Estimated by a model fitted to DFT

| Crystal | Space group | Case | Method | Remark | Result |
|---|---|---|---|---|---|
| monoclinic ZrO2 | - | one Sr atom in place of a host Zr atom with a single I atom replacing O as its nearest neighbour | estimated HSE06 | shallow levels aren't counted | transition level above valence band (+4/+3) 0.35 eV |
| cubic BN | - | Ni_B substitutional defect adjacent to P substituting for B | surrogate HSE06 | - | binding energy (positive if they attract) (between neutral defects) 4.97 eV |
| beta-Si3N4 | - | Ti_Si-Y_Si pair | ML-predicted HSE06 | - | fixed-charge binding energy for Ti_Si(-2) + Y_Si(-1) → Ti_Si–Y_Si(-3) -0.87 eV |
| diamond cubic Si | Fd-3m | one Co atom in an interstitial position adjacent to the F-on-Si substitution | ML-estimated HSE06 | shallow levels aren't counted | transition level for +1/0 relative to the VBM 0.33 eV |
| θ-Al2O3 | - | S on interstitial sites [+2] | estimated r2SCAN | - | migration barrier 0.71 eV |
| 4H-SiC | - | Si on C's site next to a vacancy of C | ML-estimated HSE06 | - | binding energy, neutral complex from neutral partners 1.21 eV |
| zinc-blende ZnTe | - | interstitial Te as a nearest neighbour of interstitial Fe | ML-predicted HSE06 | shallow levels aren't counted | energy of the +2/+1 transition above the valence band top 0.25 eV |
| wurtzite GaN | - | substitutional Sc on the Ga site next to N at an interstitial site | ML-estimated HSE06 | - | equilibrium binding energy at the valence band's top 0.26 eV |
| α-quartz SiO2 | - | nearest-neighbor pair of interstitial N and As substituting for Si | ML-predicted HSE06 | - | complex binding energy for total charge -2 -0.42 eV |
| β-Ga2O3 | - | -5 state of Na_Ga + V_Ga complex | ML-estimated r2SCAN | - | rate-limiting migration barrier 1.97 eV |
| CaF2 | - | Si_int carrying total charge +4, fluorite-type | estimated r2SCAN | - | energy barrier for diffusion (excluding formation) 2.43 eV |
| bulk 2H-MoS2 | - | Se on S's site next to Sr on Mo's site | ML-predicted HSE06 | - | binding energy (Fermi level at the valence band's top) 0.19 eV |
| wurtzite ZnO | P63mc | Ga substituting for O paired with substitutional K on the Zn sublattice | surrogate HSE06 | - | binding energy (Fermi level at the valence band's top) 2.82 eV |
| TiC | Fm-3m | Cr on Ti moving with a neighbouring V_Ti, rock-salt | estimated r2SCAN | - | energy barrier for diffusion (excluding formation) 5.19 eV |
| crystalline InGaZnO4, with Ga and Zn ordered in rows | - | lutetium replacing a gallium atom beside a Ca_Ga substitution | ML-estimated HSE06 | shallow levels aren't counted | transition level below conduction band (0/-1) 2.37 eV |
| monoclinic HfO2 | - | C_i-H_i complex | surrogate HSE06 | shallow levels aren't counted | +5/+3 thermodynamic level below the CBM 3.34 eV |